InTeSCl [P2_1/c] by ML-r2SCAN+rVV10 -> specific heat capacity at constant volume cV (T = 298 K) 0.31 kJ/(kg K)
CuLa3 [Pm-3m] by ML-r2SCAN meta-GGA -> specific heat capacity at constant volume cV (T = 298 K) 0.21 kJ/(kg K)
PdSb2Se6 [Cc] by ML-r2SCAN meta-GGA -> specific heat capacity at constant volume cV (T = 298 K) 0.26 kJ/(kg K)
RaSi4O9 [P-6c2] by ML-r2SCAN meta-GGA -> specific heat capacity at constant volume cV (T = 298 K) 0.46 kJ/(kg K)
Sb2OSe2 [P-1] by ML-r2SCAN+rVV10 -> specific heat capacity at constant volume cV (T = 298 K) 0.27 kJ/(kg K)
CaSn(PO4)2 [C2/m] by ML-r2SCAN meta-GGA -> specific heat capacity at constant volume cV (T = 298 K) 0.56 kJ/(kg K)
BeGe2O5 [Pnnm] by ML-r2SCAN meta-GGA -> specific heat capacity at constant volume cV (T = 298 K) 0.56 kJ/(kg K)
Nb2Zr3N4 [P-3m1] by ML-r2SCAN meta-GGA -> specific heat capacity at constant volume cV (T = 298 K) 0.35 kJ/(kg K)
NaAlSiSe4 [I-4] by ML-r2SCAN meta-GGA -> specific heat capacity at constant volume cV (T = 298 K) 0.40 kJ/(kg K)
YLu3ScBi3S12 [C2] by ML-r2SCAN+rVV10 -> specific heat capacity at constant volume cV (T = 298 K) 0.28 kJ/(kg K)
Mg3CdTe4 [I-42m] by ML-r2SCAN+rVV10 -> specific heat capacity at constant volume cV (T = 298 K) 0.27 kJ/(kg K)
Bi3Ni2In [Fd-3m] by ML-r2SCAN meta-GGA -> specific heat capacity at constant volume cV (T = 298 K) 0.17 kJ/(kg K)
Au3TaTe4 [P-43m] by ML-r2SCAN+rVV10 -> specific heat capacity at constant volume cV (T = 298 K) 0.15 kJ/(kg K)
Ca2Mg3H20N10 [P21/c] by ML-r2SCAN meta-GGA -> specific heat capacity at constant volume cV (T = 298 K) 1.4 kJ/(kg K)
EuFBr [P4/nmm] by ML-r2SCAN meta-GGA -> specific heat capacity at constant volume cV (T = 298 K) 0.28 kJ/(kg K)
FeMgO4 [C2/m] by ML-r2SCAN+U -> specific heat capacity at constant volume cV (T = 298 K) 0.77 kJ/(kg K)
ZrTiTe4 [C2/m] by ML-r2SCAN+rVV10 -> specific heat capacity at constant volume cV (T = 298 K) 0.22 kJ/(kg K)
CaZnO2 [P4_2/mnm] by ML-r2SCAN+U -> specific heat capacity at constant volume cV (T = 298 K) 0.61 kJ/(kg K)
PbY2S4 [Pnma] by ML-r2SCAN meta-GGA -> specific heat capacity at constant volume cV (T = 298 K) 0.32 kJ/(kg K)
LiGaGe [P4/nmm] by ML-r2SCAN meta-GGA -> specific heat capacity at constant volume cV (T = 298 K) 0.47 kJ/(kg K)
Sn2H3CAsO3Cl2 [P-1] by ML-r2SCAN+rVV10 -> specific heat capacity at constant volume cV (T = 298 K) 0.46 kJ/(kg K)
CaBe(PO4)F [Cc] by ML-r2SCAN meta-GGA -> specific heat capacity at constant volume cV (T = 298 K) 0.79 kJ/(kg K)
NaInSnO4 [Pmc2_1] by ML-r2SCAN meta-GGA -> specific heat capacity at constant volume cV (T = 298 K) 0.43 kJ/(kg K)
Ag2MgO2 [R-3m] by ML-r2SCAN+U -> specific heat capacity at constant volume cV (T = 298 K) 0.39 kJ/(kg K)
Sr2Ni2Zn [Immm] by ML-r2SCAN meta-GGA -> specific heat capacity at constant volume cV (T = 298 K) 0.34 kJ/(kg K)
Cu2HgSiSe2S2 [C2] by ML-r2SCAN meta-GGA -> specific heat capacity at constant volume cV (T = 298 K) 0.32 kJ/(kg K)
MgSn(VO4)2 [C2/m] by ML-r2SCAN meta-GGA -> specific heat capacity at constant volume cV (T = 298 K) 0.58 kJ/(kg K)
In2P3 [Fmmm] by ML-r2SCAN+rVV10 -> specific heat capacity at constant volume cV (T = 298 K) 0.35 kJ/(kg K)
Cs31HfSi12AgTe12 [P-1] by ML-r2SCAN meta-GGA -> specific heat capacity at constant volume cV (T = 298 K) 0.22 kJ/(kg K)
Sr2Sn3P2Pb2O17 [P-1] by ML-r2SCAN meta-GGA -> specific heat capacity at constant volume cV (T = 298 K) 0.37 kJ/(kg K)
Mg2Zn3Ga [P6_3/mmc] by ML-r2SCAN meta-GGA -> specific heat capacity at constant volume cV (T = 298 K) 0.45 kJ/(kg K)
Zr3Sc3In2 [C2/m] by ML-r2SCAN meta-GGA -> specific heat capacity at constant volume cV (T = 298 K) 0.30 kJ/(kg K)